Task: estimate the ML-r2SCAN+U result for ZnNiPtO(PO4)2 (space group Pnma).
Answer: distance to the next valence band of its spin 0.007 eV

Q: What does ML-r²SCAN give for Ba2FeCu3O6 (space group P4/mmm)?
A: The distance to the next valence band of its spin is 0.061 eV.

Q: What does ML-r2SCAN+U+rVV10 give for C12H24Mg2N6CoO24 (space group P-1)?
A: The distance to the next valence band of its spin is 0.085 eV.

Q: What does ML-r2SCAN+U give for Li2MnCl6 (space group P-3m1)?
A: The distance to the next valence band of its spin is 0.021 eV.

Task: estimate the ML-r2SCAN+U result for Ti9Cu4P3O23 (space group Pnma).
Answer: distance to the next valence band of its spin 0.004 eV

Task: estimate the ML-r²SCAN result for SrCu(SeO3)2 (space group C2/c).
Answer: distance to the next valence band of its spin 0.005 eV

Task: estimate the ML-r²SCAN result for Ag2NpPuSe4 (space group P2/m).
Answer: distance to the next valence band of its spin 0.180 eV

Task: estimate the ML-r2SCAN+rVV10 result for K2NpCl6 (space group P-31m).
Answer: distance to the next valence band of its spin 0.007 eV

Q: What does ML-r2SCAN+U give for Li2Pr2MnO5 (space group Pca21)?
A: The distance to the next valence band of its spin is 0.006 eV.

Task: estimate the ML-r²SCAN result for Ba8Y4Mn3Ga9O24 (space group I-4).
Answer: distance to the next valence band of its spin 0.053 eV

Q: What does ML-r²SCAN give for BaRhV2O8 (space group P-3)?
A: The distance to the next valence band of its spin is 0.044 eV.

Q: What does ML-r²SCAN give for CsNpNbO6 (space group Imma)?
A: The distance to the next valence band of its spin is 0.066 eV.

Task: estimate the ML-r²SCAN result for Rb3MnMo2O8 (space group P-3m1).
Answer: distance to the next valence band of its spin 0.219 eV

Q: What does ML-r2SCAN+U give for Ra2TaMoO6 (space group Fm-3m)?
A: The distance to the next valence band of its spin is 0.283 eV.

Task: estimate the ML-r2SCAN+U result for InIrCr2O6 (space group R3).
Answer: distance to the next valence band of its spin 0.039 eV

Task: estimate the ML-r2SCAN+rVV10 result for Rb2OsBrCl5 (space group P2).
Answer: distance to the next valence band of its spin 0.305 eV

Task: estimate the ML-r2SCAN+U result for CuFe2Mo3O12 (space group P-1).
Answer: distance to the next valence band of its spin 0.162 eV

Q: What does ML-r2SCAN+U+rVV10 give for Cs2MoF6 (space group R-3m)?
A: The distance to the next valence band of its spin is 0.000 eV.

Task: estimate the ML-r²SCAN result for Tb2MoO3(SeO3)3 (space group Cmcm).
Answer: distance to the next valence band of its spin 0.006 eV

Q: What does ML-r2SCAN+U give for PuH2CP2O6 (space group P1)?
A: The distance to the next valence band of its spin is 0.044 eV.

Q: What does ML-r²SCAN give for Ba2PuMn2Zn5F22 (space group P-1)?
A: The distance to the next valence band of its spin is 0.082 eV.

Q: What does ML-r2SCAN+U give for CrIrTaO6 (space group P42nm)?
A: The distance to the next valence band of its spin is 0.004 eV.

Q: What does ML-r2SCAN+U+rVV10 give for In4Mo2O15 (space group Cmcm)?
A: The distance to the next valence band of its spin is 0.006 eV.

Q: What does ML-r2SCAN+U give for Ca9Sb3Co4O24 (space group P1)?
A: The distance to the next valence band of its spin is 0.054 eV.

Task: estimate the ML-r2SCAN+rVV10 result for KRbCuCl4 (space group P-4).
Answer: distance to the next valence band of its spin 0.083 eV

Task: estimate the ML-r2SCAN+U result for Sr2CoV3O8 (space group R-3m).
Answer: distance to the next valence band of its spin 0.019 eV

Q: What does ML-r2SCAN+rVV10 give for RbOsH2Br8 (space group P-1)?
A: The distance to the next valence band of its spin is 0.046 eV.

Q: What does ML-r2SCAN+U give for Na4CoF7 (space group Imma)?
A: The distance to the next valence band of its spin is 0.010 eV.

Q: What does ML-r2SCAN+U+rVV10 give for Cs4Mn8I5Cl15 (space group Cmcm)?
A: The distance to the next valence band of its spin is 0.002 eV.

Q: What does ML-r2SCAN+U give for Cr2In3Mo5O16 (space group Cmcm)?
A: The distance to the next valence band of its spin is 0.017 eV.

Q: What does ML-r²SCAN give for CaMn31O32 (space group Pm-3m)?
A: The distance to the next valence band of its spin is 0.003 eV.

Task: estimate the ML-r2SCAN+U result for CrZrTeO6 (space group P42nm).
Answer: distance to the next valence band of its spin 0.009 eV